Compound, Functional, Work of separation without relaxation [J m-2]
GaS monolayer contacted by PtTe, ML-r2SCAN+rVV10, 0.3
GeS monolayer contacted by In(001), ML-r2SCAN+rVV10, 0.5
BiOBr monolayer contacted by Rh(110), ML-r2SCAN+rVV10, 0.8
MoSSe monolayer (S side down) contacted by ZrC(100), ML-r2SCAN+rVV10, 0.6
PdS2 monolayer contacted by Os(0001), ML-r2SCAN+rVV10, 2.8
MoSSe monolayer (S side down) contacted by Al(100), ML-r2SCAN+rVV10, 0.5
PtTe2 monolayer contacted by TaC(100), ML-r2SCAN+rVV10, 1.0
monolayer ZrSe2 on Ni(111), ML-r2SCAN+rVV10, 1.3
HfSe2 monolayer contacted by IrTe2, ML-r2SCAN+rVV10, 0.3
SnSe2 monolayer contacted by TiC(100), ML-r2SCAN+rVV10, 0.6
PtS2 monolayer contacted by Au(110), ML-r2SCAN+rVV10, 0.9
phosphorene monolayer contacted by V(110), ML-r2SCAN+rVV10, 5.7